Estimated by a model fitted to DFT

ML-estimated r2SCAN+rVV10 predicts that a W (110) (Im-3m)/TaB<sub>2</sub> (10-12) (P6/mmm) junction has a work of separation of 4.39 J/m².
ML-estimated r2SCAN+rVV10 predicts that I4/mcm Zr2Ni(110) on Fm-3m Rh(111) has a work of separation of 5.51 J/m².
ML-estimated r2SCAN+rVV10 predicts that a Hf<sub>5</sub>Al<sub>3</sub>N (10-11) (P6<sub>3</sub>/mcm)/Be (0001) (P6<sub>3</sub>/mmc) junction has a work of separation of 2.86 J/m².
ML-estimated r2SCAN+rVV10 predicts that an YAg (110) (Pm-3m)/V<sub>8</sub>N (100) (P4<sub>2</sub>/mnm) junction has a work of separation of 3.19 J/m².
ML-estimated r2SCAN+rVV10 gives I4/mcm Ta2Si(211) on F-43m CdTe(110) (remark: this method failed a lab check: work of separation) a work of separation of 1.43 J/m².
ML-estimated r2SCAN+rVV10 predicts that a NbIr<sub>3</sub> (100) (Pm-3m)/ZrB<sub>2</sub> (11-20) (P6/mmm) junction has a work of separation of 5.33 J/m².
ML-estimated r2SCAN+rVV10 gives C2 Ni5Ge3(100) on Pnnm Pd2B(110) a work of separation of 3.16 J/m².
ML-estimated r2SCAN+rVV10 predicts that a HfO<sub>2</sub> (110) (Pca2<sub>1</sub>)/Ca<sub>2</sub>Nb<sub>2</sub>O<sub>7</sub> (110) (Fd-3m) junction has a work of separation of 1.68 J/m².
ML-estimated r2SCAN+rVV10 predicts that P-6m2 WN(0001) on Fm-3m Al(110) has a work of separation of 4.35 J/m².
ML-estimated r2SCAN+rVV10 predicts that a GaAs (111)B (F-43m)/RbYS<sub>2</sub> (0001) (R-3m) junction has a work of separation of 0.56 J/m².
ML-estimated r2SCAN+rVV10 gives I-42d MgGeP2(001) on Fm-3m KH(100) a work of separation of 1.12 J/m².
ML-estimated r2SCAN+rVV10 predicts that I41md NbAs(001) on Fm-3m Rh2P(111) has a work of separation of 4.22 J/m².
ML-estimated r2SCAN+rVV10 gives P6/mmm LaCu2(10-10) on Fd-3m ZnGa2O4(110) (remark: this method failed a lab check: work of separation) a work of separation of 2.25 J/m².
ML-estimated r2SCAN+rVV10 predicts that Pm-3m NiAl(110) on P4/mbm Nb3B2(100) has a work of separation of 4.11 J/m².
ML-estimated r2SCAN+rVV10 predicts that Ce(111) on Ti-ended Ti2AlN(0001) (211 MAX structure) (remark: this method has passed no lab check, and failed one on pairs that react) has a work of separation of 3.06 J/m².
ML-estimated r2SCAN+rVV10 predicts that a Zr<sub>3</sub>AlN (001) (Cmcm)/BaMoO<sub>3</sub> (100) (Pm-3m) junction has a work of separation of 3.27 J/m².
ML-estimated r2SCAN+rVV10 gives a ZrSi<sub>2</sub> (010) (Cmcm)/Al<sub>2</sub>TiO<sub>5</sub> (010) (Cmcm) junction (remark: this method failed a lab check: work of separation) a work of separation of 1.59 J/m².
ML-estimated r2SCAN+rVV10 predicts that a W (110) (Im-3m)/Au<sub>2</sub>O<sub>3</sub> (110) (Fdd2) junction (remark: this method failed a lab check: work of separation) has a work of separation of 5.94 J/m².
ML-estimated r2SCAN+rVV10 gives a SrZn<sub>2</sub>P<sub>2</sub> (0001) (P-3m1)/CdS (111)B (F-43m) junction a work of separation of 1 J/m².
ML-estimated r2SCAN+rVV10 gives a Fe<sub>2</sub>B (001) (I4/mcm)/TiGa<sub>3</sub> (112) (I4/mmm) junction a work of separation of 4.18 J/m².
ML-estimated r2SCAN+rVV10 gives Fm-3m Cu(111) on P63/mmc Hf2S(0001) a work of separation of 3.94 J/m².
ML-estimated r2SCAN+rVV10 predicts that a NaMgF<sub>3</sub> (010) (Pnma)/KCuO<sub>2</sub> (010) (Cmcm) junction has a work of separation of 0.23 J/m².
ML-estimated r2SCAN+rVV10 predicts that P42/nmc ZrO2(001) on I-42d CuInSe2(101) has a work of separation of 0.53 J/m².
ML-estimated r2SCAN+rVV10 predicts that a Mo<sub>3</sub>B<sub>2</sub> (201) (P4/mbm)/ZnGa<sub>2</sub>O<sub>4</sub> (110) (Fd-3m) junction (remark: this method failed a lab check: work of separation) has a work of separation of 2.15 J/m².